Rough figures, taken from calculations and perturbed at random.

When Si on Sc's site in cubic Sc2O3 (Ia-3) is treated with approximate HSE, the metastable (0/-) acceptor level above the valence band is 4.51 eV.
Approximate r²SCAN+rVV10 with HSE06 band edges puts the valence band offset of Pb$_{2}$ZrTiO$_{6}$ with respect to AlInAs$_{2}$ for Pb$_{2}$ZrTiO$_{6}$(110) [perovskite (100)] on an AlInAs$_{2}$(001) [zincblende (100)] substrate at about -1.4 eV.
This section concerns the aluminum-aluminum pair (Al$_{Hf}$–Al$_{Hf}$) in ordered Hf$_{0.5}$Zr$_{0.5}$O$_{2}$ (Pc, an ordered alloy) (remark: the host may rearrange around Al_Hf–Al_Hf(0)), whose pairing energy (neutral defects, energy released on pairing) in approximate HSE is 1.29 eV.
The predicted unrelaxed work of separation W$_{sep}$ for the monolayer WS$_{2}$/HfSiS interface, using approximate r²SCAN+rVV10, is 0.44 J/m2.
Our approximate r²SCAN estimate of the interfacial segregation energy relative to bulk GaAs for interstitial F at the GaAs/Ge(001) interface (1.55×10¹⁴ per cm²) is about -0.3 eV.
